Calculated results with some random noise added

1. wurtzite GaN, Al on Ga's site next to interstitial N: approximate HSE06 +3/+2 level relative to the VBM -0.31 eV